Surrogate-model predictions

cubic Nb3Au(111)/cubic K3OI(100) stack / estimated r2SCAN+rVV10 (remark: this method failed a lab check: work of separation) / W_sep: 2.08 J m-2
cubic RbCl(100)/tetragonal LaOF(001) stack / estimated r2SCAN+rVV10 / W_sep: 0.37 J m-2